# Values estimated by a neural network for known or invented materials (not calculations)

formula; space group; functional; electron effective mass m* [m_0]
La3AsO7; P-1; ML-r²SCAN; 0.90
Zr15Y16SiO56; R-3m; ML-r²SCAN; 1.07
FeNa2CsO3; C2/m; ML-r²SCAN; 0.95
IrAc2LiO6; R-3; ML-r²SCAN; 3.6
Ba2Ti7O16; R-3; ML-r²SCAN; 5.8
NbGaBa2O6; Pc; ML-r²SCAN; 1.85
MgRbBr3; Cmcm; ML-r2SCAN+rVV10; 0.33
Ga2ScY2LaO9; Pnma; ML-r²SCAN; 0.80